## AlN(11−20)–Au(111) interface
ML-r2SCAN+rVV10 results
remark: this method failed a lab check
work of separation: 1.45 J/m²

## FeCaAs (space group P4/nmm, #129), (110) facet
ML-r²SCAN results
work function: 2.86 eV

## Ru<sub>6</sub>ZnAl<sub>17</sub>Y (space group Immm, #71), (112) facet
ML-PBEsol results
surface energy: 1.78 J/m2

## NiSO<sub>3</sub>·6H<sub>2</sub>O (space group R3, #146)
ML-r2SCAN+U results
predicted band gap: 4.68 eV

## La3In7 (space group Cmmm), (010) surface
an ML model of the study of adsorption in HSE06 (starting from r2SCAN's structures) results
adsorption energy of OH by HSE06: -1.26 eV

## Pnna GeAsSe(001) on P-31m Li2ZrF6(20-21)
ML-r2SCAN+rVV10 with HSE06 band edges results
valence offset (film less substrate): 5.30 eV

## Ti (space group P6<sub>3</sub>/mmc, #194), Cu in dilute solid solution
ML-r²SCAN results
heat of solution from its element: 0.38 eV

## AuK<sub>2</sub>Cs<sub>3</sub>Sb<sub>2</sub> (space group R-3m, #166)
ML-HSE06 results
predicted band gap: 1.59 eV

## Nb<sub>2</sub>HfBaO<sub>8</sub> (space group C2/c, #15), (10-1) facet
ML-r²SCAN results
ionization energy: 7.11 eV

## Bi<sub>4</sub>Sc<sub>6</sub>Sr<sub>3</sub>O<sub>24</sub> (space group P-31m, #162), strontium hopping between interstitial positions, ion charge: 2, path: the easiest
ML-HSE06 on a learned potential's paths results
migration barrier: 0.93 eV

## Tl impurity in Al at T = 550 K
ML-r²SCAN results
free energy of segregation to grain boundaries: -0.76 eV

## K<sub>4</sub>CsCl<sub>5</sub> (space group Immm, #71)
ML-HSE06 results
predicted band gap: 6.33 eV

## ZrPdBi<sub>2</sub>O<sub>6</sub> (space group C2, #5)
ML-r²SCAN results
formation energy: -1.79 eV/atom

## Cr<sub>3</sub>O<sub>5</sub>In (space group Pbam, #55)
ML-r2SCAN+U results
bulk modulus: 168 GPa

## Ag<sub>4</sub>GaInB<sub>2</sub>S<sub>8</sub> (space group P2<sub>1</sub>/c, #14)
ML-r²SCAN results
electronic permittivity by r2SCAN: 6.34

## NdBCTe (space group Cmce)
ML-r2SCAN+rVV10 results
bulk modulus: 63 GPa

## TmNiV₄ (space group Cmcm), interstitial vanadium diffusion, path: the easiest
ML-r2SCAN on a learned potential's paths results
migration barrier: 0.43 eV

## a-Ga–Si–As–Se (17 at.% Ga, 42 at.% Si, 9 at.% As and 32 at.% Se)
ML-HSE06 results
remark: a learned potential made the glass
predicted gap without tail states: 2.09 eV

## Al<sub>8</sub>PaLaC<sub>8</sub> (space group P-1, #2), temperature: 300
ML-r²SCAN results
mean lattice thermal conductivity with one isotope of each element at 300 K by the Boltzmann equation in r2SCAN: 8.5 W/(m K)

## ZrSiO4 (space group I41/a), Y on Zr's site, in the growth that favours it most
ML-r2SCAN with HSE06 band edges results
remark: further charges may be stable
formation energy with Fermi level in mid gap: -0.39 eV

## hexagonal PdTe(10-10)/cubic Laves phase NdMg<sub>2</sub>(100) stack, fit 4
ML-r2SCAN+rVV10 results
remark: this method failed a lab check
work of separation: 2.46 J/m²

## Rb<sub>5</sub>KF<sub>6</sub> (space group C2/m, #12)
ML-r²SCAN results
formation energy: -2.89 eV/atom

## amorphous Mo78Hf14Sr8 oxynitride with 35% N
ML-r2SCAN+rVV10 results
remark: a learned potential made the glass
Young's modulus: 104 GPa

## SnTiSrHgO<sub>6</sub> (space group F-43m, #216)
ML-PBE0 results
electronic permittivity: 4.78